Surrogate-model predictions for real and hypothetical materials (not calculations)

Calculations on the molybdenum (110) (Im3̄m)/bismuth telluride (0001) (R3̄m) interface with ML-r²SCAN+rVV10 (remark: this method failed a lab check) yield an interfacial work of separation of 1.91 J/m².
Calculations on the lithium (111) (Im3̄m)/NiMnSb (100) (F4̄3m) interface with ML-r²SCAN+rVV10 (remark: this method failed a lab check) yield an interfacial work of separation of 2.24 J/m².
With ML-r²SCAN+rVV10, we obtain for Fm-3m KCl(100) on Pm-3m VRh3(111) (remark: this method failed a lab check) an interfacial work of separation of 0.74 J/m².
Calculations on Cmcm TiSi2(010) on R-3m RbLaO2(10-11) with ML-r²SCAN+rVV10 (remark: this method failed a lab check) yield an interfacial work of separation of 1.03 J/m².
Calculations on the Ni₂In₃ (101̄0) (P3̄m1)/yttrium hexaboride (111) (Pm3̄m) interface, lattice match 2 with ML-r²SCAN+rVV10 (remark: this method failed a lab check) yield an interfacial work of separation of 1.77 J/m².
With ML-r²SCAN+rVV10, we obtain for Fm-3m Rh(100) on Fm-3m Cu(111), fit 4 (remark: this method failed a lab check) an interfacial work of separation of 4.17 J/m².
With ML-r²SCAN+rVV10, we obtain for the Ti₃InN (111) (Pm3̄m)/beryllium selenide (100) (F4̄3m) interface (remark: this method failed a lab check) an interfacial work of separation of 1.95 J/m².
Calculations on I4mm Pb2ZrTiO6(110) [perovskite (100)] on Fm-3m KI(100) with ML-r²SCAN+rVV10 (remark: this method failed a lab check) yield an interfacial work of separation of 0.56 J/m².
With ML-r²SCAN+rVV10, we obtain for the VNi₃ (101) (I4/mmm)/PtSn₂ (111) (Fm3̄m) interface (remark: this method failed a lab check) an interfacial work of separation of 3.12 J/m².
With ML-r²SCAN+rVV10, we obtain for the Pd₃Sn (111) (Pm3̄m)/Cu₂HgSiTe₄ (001) (I4̄2m) interface (remark: this method failed a lab check) an interfacial work of separation of 1.23 J/m².
Calculations on Fm-3m NaI(110) on F-43m ZnS(110) with ML-r²SCAN+rVV10 (remark: this method failed a lab check) yield an interfacial work of separation of 0.27 J/m².
Calculations on the Ag₃Sn (001) (Pmmn)/beryllium selenide (100) (F4̄3m) interface, lattice match 3 with ML-r²SCAN+rVV10 (remark: this method failed a lab check) yield an interfacial work of separation of 0.71 J/m².
Calculations on the Hf₃Si₂ (110) (P4/mbm)/Ba₂ZrO₄ (001) (I4/mmm) interface with ML-r²SCAN+rVV10 (remark: this method failed a lab check) yield an interfacial work of separation of 1.56 J/m².
Calculations on R-3m SnSb2Te4(0001) on Pnma YScO3(110) with ML-r²SCAN+rVV10 (remark: this method failed a lab check) yield an interfacial work of separation of 0.38 J/m².
With ML-r²SCAN+rVV10, we obtain for the magnesium telluride (101̄0) (P6₃mc)/dimolybdenum nitride (001) (I4₁/amd) interface (remark: this method failed a lab check) an interfacial work of separation of 1.37 J/m².
With ML-r²SCAN+rVV10, we obtain for the titanium disilicide (001) (Fddd)/Cu₂SnTe₃ (010) (Imm2) interface, lattice match 3 (remark: this method failed a lab check) an interfacial work of separation of 1.26 J/m².